Estimated by a model fitted to DFT

| formula | functional | remark | result |
|---|---|---|---|
| ZrB2 (10-11) on t-HfO2 (100) | ML-estimated r2SCAN+rVV10 | this method failed a lab check: work of separation | work of separation per unit area 1.84 J/m2 |
| Fd-3m LuRh2(100) on Pm-3n V3Si(100) | ML-estimated r2SCAN+rVV10 | - | work of separation per unit area 4.8 J/m2 |
| Pd13Te3 (100) on BaSe (100) | ML-estimated r2SCAN+rVV10 | this method failed a lab check: work of separation | work of separation per unit area 1.23 J/m2 |
| Li(110) on Ni2B(112) (CuAl2 structure) | ML-estimated r2SCAN+rVV10 | this method has passed no lab check, and failed one on pairs that react | interface separation energy 2.78 J/m2 |
| Ti3O (0001) on Ta2N (0001) | ML-estimated r2SCAN+rVV10 | - | work of separation per unit area 6.62 J/m2 |
| Fm-3m DyH2(111) on Pnma Sr2Ge(001) | ML-estimated r2SCAN+rVV10 | this method failed a lab check: work of separation | work of separation per unit area 0.85 J/m2 |
| ZrB12 (111) on Pd13Te3 (111) | ML-estimated r2SCAN+rVV10 | - | work of separation per unit area 3.41 J/m2 |
| CoSi2 (111) on KCl (100) | ML-estimated r2SCAN+rVV10 | this method failed a lab check: work of separation | work of separation per unit area 0.39 J/m2 |
| Cu3AsS4 (110) on AlN (10-10) | ML-estimated r2SCAN+rVV10 | - | work of separation per unit area 0.94 J/m2 |
| cubic HfO2 (111) on La2O2S (0001) | ML-estimated r2SCAN+rVV10 | - | work of separation per unit area 1.01 J/m2 |
| YB2 (11-20) on Ta2B (101) | ML-estimated r2SCAN+rVV10 | - | work of separation per unit area 4.09 J/m2 |
| ThGe (100) on LaMg2 (100) | ML-estimated r2SCAN+rVV10 | - | work of separation per unit area 1.71 J/m2 |
| Pbam Ti9Se2(100) on Fm-3m Al(110) | ML-estimated r2SCAN+rVV10 | - | work of separation per unit area 3.37 J/m2 |
| LaYO3 (001) on Cs2GeF6 (110) | ML-estimated r2SCAN+rVV10 | - | work of separation per unit area 0.57 J/m2 |
| SrZn2P2 (0001) on Ge (111) | ML-estimated r2SCAN+rVV10 | - | work of separation per unit area 1.35 J/m2 |
| ZrW2 (110) on Cr5B3 (101) | ML-estimated r2SCAN+rVV10 | - | work of separation per unit area 6.18 J/m2 |
| monoclinic Ga2O3 (100) on AgGaS2 (101) | ML-estimated r2SCAN+rVV10 | - | work of separation per unit area 0.42 J/m2 |
| TiAl (001) on Ti3B4 (001) | ML-estimated r2SCAN+rVV10 | - | work of separation per unit area 3.51 J/m2 |
| MgIn2S4 (100) on CaMnO3 (010) | ML-estimated r2SCAN+rVV10 | - | work of separation per unit area 1.45 J/m2 |
| Pb (111)/wurtzite-structured BeO (11−20) | ML-estimated r2SCAN+rVV10 | this method failed a lab check: a work of adhesion's change between two substrates | interface separation energy 0.37 J/m2 |
| Mg (0001) on AuZn (110) | ML-estimated r2SCAN+rVV10 | - | work of separation per unit area 2.02 J/m2 |
| BiO2 (100) on CaNb2O6 (100) | ML-estimated r2SCAN+rVV10 | - | work of separation per unit area 2.11 J/m2 |
| Ag3Sn (100) on Pt2Ge3 (100) | ML-estimated r2SCAN+rVV10 | - | work of separation per unit area 2.08 J/m2 |
| TiO (001) on NiSb (10-10) | ML-estimated r2SCAN+rVV10 | - | work of separation per unit area 1.81 J/m2 |
| Ni3Ge (100) on HfH2 (112) | ML-estimated r2SCAN+rVV10 | - | work of separation per unit area 3.82 J/m2 |
| Pb (111)/delafossite-structured PdCoO2 (01−12) | ML-estimated r2SCAN+rVV10 | this method has passed no lab check, and failed one on pairs that react | interface separation energy 1.24 J/m2 |
| Cs (100) on Mg3P2 (100) | ML-estimated r2SCAN+rVV10 | this method failed a lab check: work of separation | work of separation per unit area 0.94 J/m2 |
| Mg (0001)/antifluorite-structured Li2O (111) | ML-estimated r2SCAN+rVV10 | this method failed a lab check: a work of adhesion's change between two substrates | interface separation energy 0.28 J/m2 |
| WN (10-10) on Co2MnGa (100) | ML-estimated r2SCAN+rVV10 | - | work of separation per unit area 3.83 J/m2 |
| SrNbO3 (100) on Pt (110) | ML-estimated r2SCAN+rVV10 | - | work of separation per unit area 4.05 J/m2 |
| Mo3Ge (100) on ScAlN2 (010) [wurtzite (10-10)] | ML-estimated r2SCAN+rVV10 | this method failed a lab check: work of separation | work of separation per unit area 2.93 J/m2 |
| Fdd2 Sr3As4(010) on Immm LiC(101) | ML-estimated r2SCAN+rVV10 | - | work of separation per unit area 0.5 J/m2 |